Machine-learning estimates for known or invented materials

With an ML model of a learned potential, we obtain for a-Sb₁₈Se₈₂ a ρ_mass of 4.69 g/cm^3.
Calculations on Cu vacancy in Cu3Al4AsS6 (R3) with ML-r²SCAN+rVV10 with HSE06 band edges (remark: further charges may be stable) yield an ε(+/0) − Ev of 0.01 eV.
With ML-r²SCAN and r²SCAN+rVV10, we obtain for Zn3Al2O6 (R3) a high-frequency dielectric constant of 3.17.
Calculations on CeMgN2 (R-3m) with ML-DFT-r2SCAN yield a me* of 11.8 m0.